Estimates, from a fitted model

Columns: ML-estimated lattice constant a [nm]; ML-estimated bulk modulus B [GPa]; ML-estimated coefficient of thermal conductivity [W/(m K)]
SnRe2 intermetallic (I4/mmm, no. 139) | 0.3941, 209, 17.1
rubidium lithium zinc sulfide (RbLiZnS2) (I4/mmm, no. 139) | 0.4169, 36.6, 1.76
copper palladium platinum nitride (Cu3Pd0.0066Pt0.0134N) (Pm-3m, no. 221) | 0.3942, 116, 5.7
CoNd4Se6O (P63mc) | 0.926, 73, 1.15
Tl2Ti3OF12 (R-3m, no. 166) | 0.666, 39.2, 0.95
Hf3Ir intermetallic (I-42m, no. 121) | 0.818, 142, 3.36
cesium lanthanum selenide (CsLaSe2) (R-3m, no. 166) | 0.4474, 33.7, 1.51
NdNiPt (P-62m) | 0.679, 127, 14.9
CuCo2S2.56Se1.44 (Fd-3m, no. 227) | 0.875, 109, 4.84
cobalt lead fluoride (CoPbF6) (R-3, no. 148) | 0.5265, 23.0, 2.01
sodium neodymium tantalum oxide (Na3Nd14Ta6O36) (R-3c, no. 167) | 0.891, 133, 1.43
SrNa4Se3S12 (Im-3m, no. 229) | 1.042, 18.8, 0.89
MgSr2TeN12 (P-31m, no. 162) | 0.810, 38.4, 2.03
ytterbium cobalt selenide (Yb2CoSe4) (Fd-3m, no. 227) | 1.014, 64, 1.38
FeNi2 intermetallic (Fd-3m, no. 227) | 0.4143, 177, 121
zinc aluminum oxide (ZnAl4O7) (Fd-3m, no. 227) | 0.773, 220, 9.1
Rb6GeSO8 (I41/amd) | 1.016, 35.3, 0.82
cerium iron cobalt antimonide (Ce0.743Fe3.01Co0.99Sb12) (Im-3, no. 204) | 0.929, 88, 1.61
Pt3Ge0.94In0.06 (Pm-3m, no. 221) | 0.4210, 230, 2.14
N3S4 (P-42_1c, no. 114) | 1.076, 9.5, 3.35
Zr2Dy2O7 pyrochlore | 1.010, 169, 1.92
FePSO4 (Fd-3m, no. 227) | 1.005, 67, 2.84
tantalum iron sulfide (Ta3FeS6) (P6_322, no. 182) | 0.5776, 92, 3.52
platinum copper oxide (Pt0.1Cu0.9O) (P4_2/mmc, no. 131) | 0.5156, 140, 4.73